HfV4Mo5 (P4/mmm) | ML-GGA-PBEsol | estimated band gap: 0.00 eV